Neural-network predictions

Formula & Symmetry & Theory & α$_V$/3 at room temperature [10⁻⁶/K] \\
\hline
SrCa3CdO5 & R3m & ML-r²SCAN & 12.3 \\
Ca$_3$Fe$_2$Ir$_2$O$_9$ & Fd$\bar{3}$m & ML-r²SCAN & 7.3 \\